Rough figures, taken from calculations and perturbed at random.

System: V3Pd/ZnO (0001) (remark: this method failed its lab check); functional: approximate r2SCAN with HSE06 band edges; n-type barrier height: -1.20 eV.
Note on the tungsten Σ5(310) boundary with an interstitial oxygen impurity at site #1: segregation energy normalised per defect with approximate r²SCAN is about -3.3 eV.
Approximate HSE06 3D migration barrier for interstitial Cl diffusion in rhombohedral LiO3Ta (charge state +1): 1.3 eV.
Applied to Ni migration by the vacancy mechanism in Cu (Fm-3m, fcc, on Cu's site, paired with a vacancy of Cu), approximate r²SCAN gives the vacancy formation energy (VFE) as about 1.17 eV.
We consider cadmium sitting on aluminum or gallium sites where the Al0.5Ga0.5As layer meets the underlying GaAs(001) (1.56×10¹⁴ cm⁻²), for which the approximate r²SCAN solute energy within Al0.5Ga0.5As referenced to that within GaAs is 0.1 eV.
Checked the approximate PBE0 transition level ε(0/−) measured from the VBM for O on N's site next to Ti on Al's site in wurtzite AlN (P63mc) and got about 5.81 eV.
Approximate r2SCAN+rVV10 with HSE06 band edges conduction-band offset (AgScO2 minus SiC) for a rhombohedral AgScO2 (01-12)/4H SiC (10-10) junction: about -0.36 eV.
Note that the approximate HSE06 3D migration barrier for interstitial As diffusion in orthorhombic F3Y (charge state -1) is about 0.71 eV.
For reference, the approximate HSE06 transition level ε(0/−) measured from the VBM for a complex of a missing N atom and a C substitutional on N in wurtzite AlN (P63mc) is 4.94 eV.
Approximate HSE06 predicts the ΔE_m ([0 0 1] direction) for interstitial H diffusion in β-N4Si3 (charge state -1) to be 0.85 eV.
Within the approximate r²SCAN approximation, the metastable transition level ε(+/0) measured from the VBM for a complex of a H interstitial and a F substitutional on O in O4SiZr (I41/amd) takes the value about 2.03 eV.
For a-Ti0.50Si0.50/Si contact sample 2 with interstitial C in the film (site 3, neighbors: 1 Ti, 4 Si), we find the approximate HSE06 + SOC segregation energy relative to the bulk to be -0.42 eV.
For a complex of a Sn substitutional on In and a Se substitutional on P in cubic InP (F-43m), approximate HSE06 gives the transition level ε(+/0) measured down from the CBM as -0.31 eV.
